Rough figures, taken from calculations and perturbed at random

Formula; Symmetry; System; Method; Result
3C-SiC; F-43m; vacant C site paired with B substituting for C at nearest-neighbour distance; approximate HSE06; transition level above valence band (+1/0) 2.18 eV
HfO2; Pca21; La_Hf-N_O pair; approximate HSE06; energy of the +1/0 transition above the valence band top 1.91 eV
AlN; P63mc; Ni migration by the interstitial mechanism, wurtzite, charge +2, unpaired electrons: 2; approximate r2SCAN; migration barrier (within the (0 0 1) plane) 2.35 eV
silicon; -; nearest-neighbour pair of C occupying one Si site and one N atom in place of a host Si atom; approximate HSE06; ε(0/-1) above the valence band maximum 0.57 eV